Crystal, Theory, Remark, "min(W_sep, 2γ_metal) [J/m²]"
V-terminated V₂AlC(0001) (211 MAX type)/Mo(110) interface, ML-r²SCAN+rVV10, this method failed a lab check, 5.8
V₂O₅(001) (shcherbinaite type)/Pd(001) interface, ML-r²SCAN+rVV10, this method failed a lab check, 0.89
C(111) (diamond structure)/CuZn(110) interface, ML-r²SCAN+rVV10, this method failed a lab check, 1.01
Nb₂O₅(100) (B-type pentoxide type)/Na(110) interface, ML-r²SCAN+rVV10, this method failed a lab check, 0.56